AgCoGeS4 (Imma, No. 74), 300 K | ML-r2SCAN | median lifetime of heat-carrying phonons: 24.2 ps
AgEuO2 (Pmm2, No. 25), 300 K | ML-r2SCAN | median lifetime of heat-carrying phonons: 7.8 ps
FeCu2PO6 (P1, No. 1), 300 K | ML-r2SCAN+U | median lifetime of heat-carrying phonons: 5.1 ps
HeAs2O3 (Fd-3m, No. 227), 300 K | ML-r2SCAN | median lifetime of heat-carrying phonons: 5.7 ps
SrCrP2Se7 (P2_1/c, No. 14), 300 K | ML-r2SCAN+U | median lifetime of heat-carrying phonons: 10.4 ps
Zn3O2F4 (P21/c), at 300 K | ML-r2SCAN+U | median lifetime of heat-carrying phonons: 7.1 ps
CaFeSiO4 (Pnma, No. 62), 300 K | ML-r2SCAN+U | median lifetime of heat-carrying phonons: 5.8 ps
Pr3Cu3Sb4 (I-43d), at 300 K | ML-r2SCAN | median lifetime of heat-carrying phonons: 11.2 ps
BiAlTeO6 (P-31c), at 300 K | ML-r2SCAN | median lifetime of heat-carrying phonons: 11.0 ps
Ba5TaN5 (Pbcm, No. 57), 300 K | ML-r2SCAN | median lifetime of heat-carrying phonons: 10.1 ps
Rb2AgP2AuI6Cl6 (I4/mmm, No. 139), 300 K | ML-r2SCAN+rVV10 | median lifetime of heat-carrying phonons: 3.43 ps
Na3WF8 (C2/c, No. 15), 300 K | ML-r2SCAN+U | median lifetime of heat-carrying phonons: 3.74 ps
LaSc3N4 (P2/c, No. 13), 300 K | ML-r2SCAN | median lifetime of heat-carrying phonons: 4.3 ps
strontium manganese pyrophosphate (SrMnP2O7) (Fmm2, No. 42), 300 K | ML-r2SCAN+U | median lifetime of heat-carrying phonons: 4.7 ps
Hf2SiN4 (P-3m1, No. 164), 300 K | ML-r2SCAN | median lifetime of heat-carrying phonons: 9.9 ps
ordered HfBr0.5Cl0.5N (C2, No. 5), 300 K | ML-r2SCAN+rVV10 | median lifetime of heat-carrying phonons: 10.9 ps
Zn4Te2OS (I-42m, No. 121), 300 K | ML-r2SCAN+rVV10 | median lifetime of heat-carrying phonons: 38.9 ps
LiTa3O8 (C2/c), at 300 K | ML-r2SCAN | median lifetime of heat-carrying phonons: 7.8 ps
ScGe3N5 (I4/m), at 300 K | ML-r2SCAN | median lifetime of heat-carrying phonons: 23.3 ps
Ba3ZnTa2O9 (R-3), at 300 K | ML-r2SCAN+U | median lifetime of heat-carrying phonons: 6.3 ps
ordered Ba0.75Ca0.25Te (Cmmm, No. 65), 300 K | ML-r2SCAN+rVV10 | median lifetime of heat-carrying phonons: 16.9 ps
CrZrNbO6 (P4_2nm, No. 102), 300 K | ML-r2SCAN+U | median lifetime of heat-carrying phonons: 6.0 ps
Sr3Mn2Ge3Te6S2 (Pm), at 300 K | ML-r2SCAN+rVV10 | median lifetime of heat-carrying phonons: 5.5 ps
BaMn2(P2O7)2 (P-1, No. 2), 300 K | ML-r2SCAN+U | median lifetime of heat-carrying phonons: 5.3 ps